{"formula": "LaSn5", "sg": "Pmma", "xc": "ML-r2SCAN+rVV10", "density [g/cm³]": 7.30}